{"formula": "La6TiGa2", "sg": "P-62m", "xc": "ML-r²SCAN", "ωp [eV]": 1.8}
{"formula": "ThRu3Si2", "sg": "P63/mcm", "xc": "ML-r2SCAN, from the Fermi surface", "mean intraband plasma frequency [eV]": 4.4}
{"formula": "ZrAg2Zn3", "sg": "P4/mmm", "xc": "ML-r²SCAN", "ωp [eV]": 5.6}
{"formula": "La2FePtSi4", "sg": "Amm2", "xc": "ML-r²SCAN", "ωp [eV]": 2.1}
{"formula": "La2Pd3ZnSn4", "sg": "P-4m2", "xc": "ML-r²SCAN", "ωp [eV]": 4.5}
{"formula": "Hf3V9Co8", "sg": "I4/mmm", "xc": "ML-r²SCAN", "ωp [eV]": 2.2}
{"formula": "KBaZn4As4", "sg": "P4/mmm", "xc": "ML-r²SCAN", "ωp [eV]": 2.7}
{"formula": "Ti2CuAuSi2", "sg": "Pmc21", "xc": "ML-r²SCAN", "ωp [eV]": 1.9}
{"formula": "Li3BC2", "sg": "C2/m", "xc": "ML-r2SCAN, from the Fermi surface", "mean intraband plasma frequency [eV]": 4.4}
{"formula": "Y6Ni2Hg", "sg": "Immm", "xc": "ML-r²SCAN", "ωp [eV]": 1.6}
{"formula": "Sc5Fe4Pd", "sg": "P4/mmm", "xc": "ML-r²SCAN", "ωp [eV]": 3.9}
{"formula": "TbNi4Si", "sg": "Cmmm", "xc": "ML-r²SCAN", "ωp [eV]": 4.5}
{"formula": "Sc5NbC4", "sg": "C2/m", "xc": "ML-r²SCAN", "ωp [eV]": 2.0}
{"formula": "SrMg4", "sg": "Pmmm", "xc": "ML-r²SCAN", "ωp [eV]": 5.0}
{"formula": "Ta3N", "sg": "Cmcm", "xc": "ML-r²SCAN", "ωp [eV]": 3.7}
{"formula": "Mo2NiPd8", "sg": "C2/m", "xc": "ML-r²SCAN", "ωp [eV]": 2.9}